Estimated by a model fitted to DFT

Task: estimate the estimated HSE06 result for Mo replacing a Hf atom next to a F interstitial in HfO2 (Pca21) (remark: shallow levels aren't counted).
Answer: transition level above valence band (-3/-4) 5.31 eV